Estimates for ideal, clean interfaces

ML-predicted r2SCAN+rVV10 gives Ru(0001) (P63/mmc) on a Ge(110) (Fd-3m) substrate (remark: this method failed a lab check: work of separation) a work of separation (WoS) of 3.43 J m⁻². ML-predicted r2SCAN+rVV10 predicts that ScPd3(111) (Pm-3m) on a Pt(111) (Fm-3m) substrate has a work of separation (WoS) of 4.29 J m⁻². ML-predicted r2SCAN+rVV10 predicts that ZrO2(111) (Fm-3m) on a TbPO4(100) (I41/amd) substrate has a work of separation (WoS) of 1.27 J m⁻². ML-predicted r2SCAN+rVV10 gives MoO2(100) (P42/mnm) on an AgGaS2(110) (I-42d) substrate (remark: this method failed a lab check: work of separation) a work of separation (WoS) of 0.92 J m⁻².